Predictions of a model fitted to DFT for real and hypothetical materials (not calculations)

triclinic Li<sub>7</sub>MgCu<sub>7</sub>Se<sub>29</sub>Br<sub>14</sub> (P1, No. 1) / ML-r2SCAN meta-GGA / optical dielectric constant calculated with r2SCAN 6.2
rhombohedral SnTeS (R-3m, No. 166) / ML-HSE06 hybrid DFT / electronic contribution to the dielectric constant 9
orthorhombic K<sub>2</sub>ZnAs(SH)S<sub>3</sub> (Pmn2<sub>1</sub>, No. 31) / ML-HSE06 hybrid DFT / electronic contribution to the dielectric constant 3.8
monoclinic Rb<sub>2</sub>ZnOF<sub>2</sub> (P2<sub>1</sub>/c, No. 14) / ML-r2SCAN meta-GGA / optical dielectric constant calculated with r2SCAN 2.4
Na2WO4 (P-42c) / ML-r2SCAN meta-GGA / optical dielectric constant calculated with r2SCAN 2.5
Re3TcGe2Al2Si4 (P4mm) / ML-r2SCAN meta-GGA / optical dielectric constant calculated with r2SCAN 18
tetragonal Pb<sub>16</sub>Ti<sub>15</sub>GeO<sub>48</sub> (I4/mmm, No. 139) / ML-r2SCAN meta-GGA / electronic contribution to the dielectric constant 6.5
trigonal ordered CdSe<sub>0.5</sub>S<sub>0.5</sub> (P3m1, No. 156) / ML-r2SCAN and r2SCAN+rVV10 / electronic contribution to the dielectric constant 5.9
U(P2S6)2 (I41/a) / ML-HSE06 hybrid DFT / electronic contribution to the dielectric constant 4.6
cubic cesium barium phosphide (CsBaP) (F-43m, No. 216) / ML-r2SCAN meta-GGA / electronic contribution to the dielectric constant 5.8
orthorhombic KTl<sub>3</sub>(SeO<sub>3</sub>)<sub>2</sub> (Pnnm, No. 58) / ML-HSE06 hybrid DFT / electronic contribution to the dielectric constant 3.8
orthorhombic Ag<sub>2</sub>CdGeS<sub>4</sub> (Pna2<sub>1</sub>, No. 33) / ML-HSE06 hybrid DFT / electronic contribution to the dielectric constant 5.6
orthorhombic Ba<sub>3</sub>AlHO<sub>4</sub> (Fdd2, No. 43) / ML-HSE06 hybrid DFT / electronic contribution to the dielectric constant 3.5
beta-Pb<sub>3</sub>(VO<sub>4</sub>)<sub>2</sub> / ML-HSE06 hybrid DFT / electronic contribution to the dielectric constant 4.6
rhombohedral magnesium indium sulfide (Mg<sub>3</sub>In<sub>2</sub>S<sub>6</sub>) (R3, No. 146) / ML-r2SCAN and r2SCAN+rVV10 / electronic contribution to the dielectric constant 4.5
monoclinic beryllium zirconium oxide (BeZr<sub>2</sub>O<sub>5</sub>) (P2<sub>1</sub>/c, No. 14) / ML-r2SCAN+U and HSE06 / electronic contribution to the dielectric constant 4.2